Predictions of a model fitted to DFT for materials that may not exist

| Compound | Symmetry | Method | Energy separation to the next conduction band [eV] |
|---|---|---|---|
| K2RaTa2O7 | P212121 | ML-DFT-r2SCAN | 0.0 |
| Ca2BiInTe5 | Cmc21 | ML-r²SCAN+rVV10 | 0.2 |
| LaSeI | Pmmn, orthorhombic | ML-r²SCAN+rVV10 | 0.0 |
| C5H2AgN5 | Pna2_1, orthorhombic | ML-r²SCAN+rVV10 | 0.0 |
| yttrium magnesium gold selenide (Y3Mg2AuSe8) | Fddd, orthorhombic | ML-DFT-r2SCAN | 0.5 |
| KCa(CO3)F | P-6c2 | ML-DFT-r2SCAN | 1.0 |
| lithium yttrium sulfide (LiYS2) | R-3m, rhombohedral | ML-DFT-r2SCAN | 2.7 |
| PbZn2Si2O7 | R3m | ML-DFT-r2SCAN | 0.9 |